Estimates, from a fitted model

Each compound, then its ML-estimated band gap [electron volts]
AuO2SeS2Cl5 2.2
In3Tl3Te10 0.79
Ba6BiB3Te12 1.2
Rb0.97Cs0.03CuHfS3 1.6
La8As2S15 2.4
CdCu2SnO4 1.6
DyBAs2O8 5.3
Si0.1Mn0.9S 2.6
Cd2Ag4TeP2Se8 1.8
SiC0.95Ga0.05 2.5
YTlS2 2.1
CuAlSO 3.0
Sr3WN4 2.4
Na6ZrIn9Ag3S20 2.2
MgGeAs2 1.5
Hf0.16Ti0.84Se2 0.08